Sr$_8$Mn$_5$Ti$_3$O$_{24}$ (P4/mmm) was studied in ML-r2SCAN+U, where its splitting between the top valence band and the next same-spin band equals 0.000 eV.
GaZrMoO$_6$ (P4$_2$nm) was studied in ML-r2SCAN+U, where its splitting between the top valence band and the next same-spin band equals 0.052 eV.
Within ML-r2SCAN+rVV10, Zr$_3$NiCl$_7$ (P3m1) is found to have a splitting between the top valence band and the next same-spin band of 0.026 eV.
Within ML-DFT-r2SCAN, CsRu(CrO$_4$)$_2$ (C2/m) is found to have a splitting between the top valence band and the next same-spin band of 0.457 eV.